Estimates, from a fitted model

For each compound: ML-estimated volume per atom [Å³]; ML-estimated highest phonon frequency [cm-1]
RbGeO3 is 17.54 870
europium gallium oxide Eu$_4$Ga$_2$O$_9$ is 14.36 680
Rh$_{0.9}$Ni$_{0.1}$ intermetallic is 13.56 230
RbZnTeO3F3 is 15.51 820
RbSb$_2$AsO$_8$ (C2/m) is 14.97 970
Ho$_2$GePtAu is 20.5 210
NaGa$_{3.85}$Au$_{0.15}$ intermetallic is 20.0 240
calcium niobium nitride Ca$_{16}$Nb$_5$N$_{19}$ is 16.04 810
Lu$_2$MnSi$_4$H$_{10}$O$_{17}$ is 10.23 2600
Y5Re2O12 (C2/m) is 13.04 770
Ge$_{4.008}$P$_{2.8032}$As$_{0.1168}$ is 20.2 350
KCa$_6$P$_7$O$_{24}$ is 13.18 1200
Na$_2$CoH$_{12}$S$_2$O$_{14}$ is 9.57 3100
ordered KNb$_2$Sn$_{1.5}$Ge$_{2.5}$ is 21.7 300
NaTiH2S2O9 is 11.40 2200
HgZn (Fm-3m) is 18.97 110